Estimates, from a fitted model

For each compound: ML-estimated Debye temperature θ_D [K]; ML-estimated volume per atom [Å³]; ML-estimated CTE [10⁻⁶ K⁻¹]; ML-estimated formation enthalpy [eV/atom]
Bi₂Fe₂Mn: 185 19.31 18 0.09
Nd0.33Sr0.67Pd3As: 229 18.24 14 -0.80
cubic Os₄TbSb₁₂ (Im3̄, #204): 264 23.3 9 -0.23
Co₇Ge₆Pr₄: 359 17.31 12 -0.62
La₃Cu₂B₂Al₂.₀₃Ga₀.₈₇: 339 19.95 11 -0.45
Ag₂Ga₂Sb₃: 209 24.1 15 -0.10
AlCu₂Si₄Bi₂S₂: 278 21.7 8 -0.20
LaCu0.16Ag0.24Te2: 203 30.8 14 -1.39
CrRu: 431 13.07 10 0.03
Rh₆CsCNO₁₀: 363 12.24 11 -1.04
HfZn₁₇.₆Ge₄.₄: 292 15.93 20 -0.12
Ru₄Mn₃CaO₁₂: 503 10.60 8 -1.68
TbBIr₃: 285 14.70 7.2 -0.66
TlOs₂Se₂: 162 21.1 13 -0.13
TaAlNi₁.₈Co₀.₂: 311 13.29 11 -0.46
Nb₂Eu₃Se₂I₉Br₆: 118 34.8 25 -1.23
V₄Nb₅: 298 16.27 8 -0.04
TiLaSi: 306 22.8 10 -0.66
La₀.₀₂Sr₀.₉₈PtBi₂: 170 27.4 15 -0.68
NaEuH₃C₂As₂O₇: 293 13.13 17 -1.48
PrCrSb3: 218 24.5 14 -0.62
Na₀.₃₆Sr₀.₆₄Pb₃: 126 30.7 24 -0.32
Al₂NiLu: 372 16.98 13 -0.65
TcAu2P2: 253 16.33 10 -0.23
Pb₁.₃₄Bi₀.₆₆Rh: 169 23.3 14 -0.17
B₉BaCo₂: 756 9.44 7.1 -0.35
orthorhombic Os₃Cd (Cmmm, #65): 292 15.36 7.5 0.35
cubic Fe₇Ta₃ (I4̄3m, #217): 398 12.96 9 -0.14
Os₂Tm: 272 17.46 7.5 -0.33
Ba₀.₈₅Ir₄Sb₁.₂As₁₀.₈: 307 19.58 8 -0.55
Mg₀.₉₄Ga₀.₀₆: 380 22.6 24 -0.03
CaAl2Pt2: 246 18.36 12 -1.00